Surrogate-model predictions

compound & symmetry & system & method & result \\
\hline
zinc-blende AlAs & F-43m & Na on Al's site next to a vacancy of As & surrogate HSE & binding energy (positive if they attract) (Na_Al(0) + v_As(+1) → Na_Al–v_As(+1)) 2.61 eV \\
BN & F-43m & interstitial B next to interstitial Mn & surrogate HSE & binding energy (positive if they attract) (B_i(+1) + Mn_i(+1) → B_i–Mn_i(+2)) 0.76 eV \\
diamond cubic Si & Fd-3m & vacancy of Si next to interstitial Ni & ML-predicted HSE & binding energy (positive if they attract) (v_Si(0) + Ni_i(0) → v_Si–Ni_i(0)) 1.33 eV \\
monoclinic gallia & - & H–Y defect pair (H_i–Y_Ga) & estimated HSE & binding energy (positive if they attract) (between neutral defects) 0.13 eV \\
sinoite (disilicon dinitride oxide) & - & N–Be defect pair (N_O–Be_Si) & estimated HSE & binding energy (positive if they attract) (Be_Si(+1) + N_O(+1) → Be_Si–N_O(+2)) 3 eV \\
wurtzite GaN & P63mc & Ca on Ga's site next to Cl on N's site & ML-estimated HSE & binding energy (positive if they attract) (Ca_Ga(-1) + Cl_N(+2) → Ca_Ga–Cl_N(+1)) 1.3 eV \\
o-hafnium dioxide & Pca21, No. 29 & W–Be defect pair (W_Hf–Be_Hf) & surrogate HSE & binding energy (positive if they attract) (Fermi level at the host's own trapped hole's level) 0.35 eV \\
HZO & Pc, No. 7 & S–La defect pair (S_O–La_Hf), alloy with ordered site occupancy & surrogate HSE & binding energy (positive if they attract) (La_Hf(-1) + S_O(+4) → La_Hf–S_O(+3)) 1.05 eV \\